Estimates, from a fitted model

For each compound: ML-estimated bandgap [eV]; ML-estimated ΔH_f [eV/atom]; ML-estimated thermal conductivity [W/(m K)]; ML-estimated bulk modulus [gigapascals]; ML-estimated average volume per atom [Å³]
AgPO1.5N0.5 = 3.43 -1.26 1.18 52 13.7
ZnO0.8S0.2 = 2.90 -1.64 11.1 119 13.5
cesium zinc iron oxide (CsZn2Fe3O7) = 2.23 -1.76 3.62 98 14.2
ZnBAsO = 2.05 -1.08 7.7 83 14.6
RbGe3CSN5 = 3.74 -0.23 2.97 39.2 17.4
magnesium neodymium platinum oxide (MgNd2PtO6) = 2.49 -2.79 3.31 167 12.1
potassium gallium lead sulfide (K3Ga3Pb7S20) = 1.96 -0.62 0.81 26.1 26
Sr3Sn(OSe4)2 = 1.72 -1.33 0.66 33.7 25
Cs3YbZnHgSe5 = 1.73 -1.31 0.51 23.8 33
Hg3Bi2(SBr4)2 = 2.76 -0.63 0.356 20.3 30
Ca1.8Cd0.2RuO4 = 0.94 -2.35 3.05 129 12.6
Cs2MgSi0.09Sn2.91Se8 = 1.96 -0.85 0.50 17.4 33
Si0.01Se0.99Pb0.98S0.02 = 0.25 -0.49 1.47 51 29
Cu3NbTe1.92Se0.08S2 = 1.70 -0.53 2.43 40.2 23
Rb2ZnSi2O6 = 6.19 -2.69 1.74 53 15.4
tetragonal AgSc(Te2O5)2 (P4_2/nbc) = 3.49 -1.52 1.15 43.8 15.8
lanthanum indium mercury selenide (La1.76In0.24HgSe4) = 1.76 -1.57 0.58 53 27
Er6K3O10Cl = 5.35 -3.40 1.95 92 16.4
Ba4Eu2MoW4Se18 = 1.15 -1.22 0.82 32.7 28
potassium sodium cadmium chloride (K3NaCdCl6) = 5.47 -2.01 0.77 19.3 27
H2Ti2.4Zr3.6O13 = 3.54 -3.20 2.52 160 11.0
RbTaSe2O7 = 4.50 -1.83 1.53 29.9 16.2
tin copper iridium sulfide (SnCuIrS4) = 0.98 -0.54 2.70 95 18.7
orthorhombic Zn2Ru intermetallic (Fddd) = 0.74 -0.16 22.9 158 13.7
KHg3SbO6 = 2.42 -1.09 1.37 63 16.4
Sr3CrN2.7O0.3H0.22 = 0.74 -1.16 1.92 76 17.8
Cu2.07Zn1.06Ge0.86Si0.1Se3.2O0.8 = 1.62 -0.60 1.42 68 20.0
SrBi2CuO5 = 1.52 -1.64 1.81 61 15.1
Mg0.95Cd0.05SO4 (Pnma) = 7.90 -2.20 3.32 65 11.4
BaFe2GeSe4 = 0.77 -0.85 0.89 38.2 25
CeNSbSe2 = 0.92 -1.14 1.34 57 23
SmCoGe2O7 = 2.87 -2.30 2.70 129 12.3